Machine-learning estimates, not calculations

Pnma HfSi(210) on Pnma NiGe(001)
functional: ML-predicted r2SCAN+rVV10
work of interfacial separation: 2.9 J m⁻²

tetragonal MoSi$_2$(001)/TaN(11$\bar{2}$0) [P$\bar{6}$m2] interface
functional: ML-predicted r2SCAN+rVV10
work of interfacial separation: 3.3 J m⁻²

Im-3m Na(110) on F-43m NbRuSb(110)
functional: ML-predicted r2SCAN+rVV10
remark: this method failed a lab check: work of separation
work of interfacial separation: 1.4 J m⁻²

tetragonal TaNi$_2$(112)/cubic ScSb(100) interface
functional: ML-predicted r2SCAN+rVV10
work of interfacial separation: 2.4 J m⁻²

hexagonal V$_2$GaC(10$\bar{1}$0)/rhombohedral Sb(0001) interface
functional: ML-predicted r2SCAN+rVV10
work of interfacial separation: 0.7 J m⁻²

P63/mmc Mg(0001) on Pmn21 Cu2MgSiSe4(110)
functional: ML-predicted r2SCAN+rVV10
remark: this method failed a lab check: work of separation
work of interfacial separation: 0.6 J m⁻²

orthorhombic Pd$_2$B(101)/cubic Si(110) interface
functional: ML-predicted r2SCAN+rVV10
remark: this method failed a lab check: work of separation
work of interfacial separation: 2.5 J m⁻²

tetragonal Pt$_2$Si(100)/rhombohedral NaLuS$_2$(10$\bar{1}$4) interface
functional: ML-predicted r2SCAN+rVV10
remark: this method failed a lab check: work of separation
work of interfacial separation: 0.9 J m⁻²